Estimates, from a fitted model

# ML-estimated band gap [eV]; ML-estimated volume per atom [Å³]
Cu<sub>0.1</sub>Rb<sub>0.9</sub>GdMgTe<sub>3</sub> | 2.1, 34.8
CsLaBaSe<sub>3</sub> | 3.1, 36.4
KAuBr<sub>3</sub> | 1.5, 32.6
TbS3 | 2.0, 20.9
CeSe0.94S0.06F | 2.0, 20.4
Zn<sub>0.25</sub>Cd<sub>1.75</sub>Ag<sub>3</sub>BiO<sub>6</sub> | 1.6, 15.28
rhombohedral AgSb<sub>0.25</sub>Ta<sub>0.75</sub>O<sub>3</sub> [#148] | 3.0, 12.34
GdCo4B3O10 | 3.4, 10.20
LuV<sub>2</sub>BiO<sub>8</sub> | 2.6, 13.47
Li<sub>15</sub>Ga<sub>5</sub>HgO<sub>16</sub> | 4.2, 10.05
NaCuS | 1.9, 17.22
Tb(AlS<sub>2</sub>)<sub>3</sub> | 2.9, 20.6
NiS0.9Se0.1 | 0.34, 14.25
KGaTe<sub>2</sub> | 1.6, 32.2
CeCd<sub>3</sub>As<sub>3</sub> | 0.39, 25.0
Zn4Te3Se | 2.2, 26.5
trigonal YbCd<sub>2</sub>P<sub>2</sub> [#164] | 1.1, 22.1
YSeBiS<sub>2</sub> | 0.8, 25.9
ZnCd<sub>3</sub>Cl<sub>4</sub>S<sub>2</sub> | 3.3, 24.1
Cu<sub>0.5</sub>Ge<sub>0.8</sub>Si<sub>0.2</sub>Pb<sub>1.75</sub>S<sub>4</sub> | 1.6, 23.4
Na<sub>0.2</sub>Li<sub>0.8</sub>TiSe<sub>4</sub>Cu<sub>3</sub> | 1.8, 21.0
cubic Ba<sub>2</sub>Os<sub>2</sub>O<sub>7</sub> [#227] | 0.10, 14.10
Rb0.9Cs0.1La2TaO6 | 4.6, 16.49
Cs<sub>4</sub>BeP<sub>2</sub> | 1.6, 39.6